Estimates from a network trained on simulations for possibly hypothetical materials (not first-principles results).

Compound; Space group; Method; Result
Tm5Al2C3; R-3m; ML-r²SCAN; phonon-limited resistivity at 300 K 53 μΩ cm
Ba3SrMg3O12; P-1; ML-r²SCAN+U+rVV10; bulk modulus 94 GPa
Bi2NiGaO6; R3; ML-r²SCAN+U and HSE06; electronic permittivity 7.03
Ag2GeTeS2; Cmc21; ML-r²SCAN; hole mass 1.04 m_e